- (NSe2)(AsBr6) [C2/m]: ML-r²SCAN+rVV10 cell volume per atom 29.4 Å³ per atom
- double perovskite Sr2InNbO6 [P21/c], at 300 K: ML-r2SCAN meta-GGA lattice component of thermal conductivity (κl) 3.7 W/m·K